Estimates for ideal, clean interfaces

formula  functional  remark  work of separation [J m⁻²]
Fm-3m Pt(111) on P6/mmm YCu5(10-10)  estimated r2SCAN+rVV10  -  4.57
P-31c Ti3O(0001) on P-3m1 BaMg2As2(0001)  estimated r2SCAN+rVV10  this method failed a lab check: work of separation  1.81
film of NiAl(111) [Pm-3m] on RbBr(100) [Fm-3m]  estimated r2SCAN+rVV10  this method failed a lab check: work of separation  0.46
film of Nb3Pt(110) [Pm-3n] on AlF3(01-12) [R-3c]  estimated r2SCAN+rVV10  this method failed a lab check: work of separation  0.97
film of Ti3SiC2(10-12) [P63/mmc] on GaS(0001) [P63/mmc]  estimated r2SCAN+rVV10  this method failed a lab check: work of separation  0.62
F-43m Li2AgSb(100) on Fm-3m CaTe(100)  estimated r2SCAN+rVV10  -  0.93
film of FeP2(010) [Pnnm] on Cu2CdSiS4(010) [Pmn21]  estimated r2SCAN+rVV10  -  0.76
film of SrHBr(001) [P4/nmm] on Li2CeN2(0001) [P-3m1]  estimated r2SCAN+rVV10  -  0.25
film of SiTe2(01-11) [P-3m1] on Sn(100) [I41/amd]  estimated r2SCAN+rVV10  -  0.56
film of LaGa2(10-11) [P6/mmm] on ZrTe(11-20) [P-6m2]  estimated r2SCAN+rVV10  -  1.37
film of TaN(10-11) [P-62m] on Nb(100) [Im-3m]  estimated r2SCAN+rVV10  -  3.74
R-3m NaErS2(10-14) on R-3m La2GeI2(0001)  estimated r2SCAN+rVV10  -  0.23
film of Ca(111) [Fm-3m] on La2O3(0001) [P-3m1]  estimated r2SCAN+rVV10  this method failed a lab check: work of separation  1.36
film of Ti3Al(0001) [P63/mmc] on PtSe2(0001) [P-3m1]  estimated r2SCAN+rVV10  -  2.02
film of BaPd(010) [Cmcm] on IrSb3(110) [Im-3]  estimated r2SCAN+rVV10  this method failed a lab check: work of separation  1.64
Nb(110) bonded to ZnO(10−10) (wurtzite type)  estimated r2SCAN+rVV10  this method failed a lab check: a work of adhesion's change between two substrates  2.57